| Compound | Space group | Case | Method | Remark | Result |
|---|---|---|---|---|---|
| film of BaSrTi2O6(100) [perovskite (110)] on Mo(111), fit 2 | - | - | ML-r²SCAN+rVV10 | this method failed a lab check | work of separation 1.99 J m-2 |
| TaAlBa2O6 | R-3m | (11-23) facet | ML-r2SCAN | - | valence band maximum below the vacuum level 4.81 eV |
| scheelite-type BaWO4(001) with a Sc(0001) overlayer | - | - | ML-r²SCAN+rVV10 with HSE06 band edges | - | electron Schottky barrier 1.12 eV |
| Rh3FeHf4 | P-3 | (0001) facet | ML-r2SCAN | - | WF 3.80 eV |